trigonal NaY2OF5 [P3m1] by ML-DFT (r2SCAN) => electronic permittivity 2.48
monoclinic GdY3V4O16 [C2] by ML-hybrid DFT (HSE06) => electronic permittivity 3.98
tetragonal LiGaSiSe4 [I-4] by ML-DFT (r2SCAN) => electronic permittivity 5.53
rhombohedral PbSeO3 (lead selenite) [R3m] by ML-DFT (r2SCAN) => electronic permittivity by r2SCAN 4.41
trigonal LaDyHoLuO6 [P3_1] by ML-DFT (r2SCAN) => electronic permittivity 4.15
trigonal CdI2 (cadmium iodide) [P-3m1] by ML-HSE06, on the structure from r²SCAN+rVV10 => electronic permittivity in HSE06 4.73
tetragonal Ca2B2SiO6(OH)2 [I-42m] by ML-DFT (r2SCAN) => electronic permittivity 2.78
cubic GeB3O6 [Pa-3] by ML-HSE06, on the structure from r²SCAN => electronic permittivity in HSE06 2.26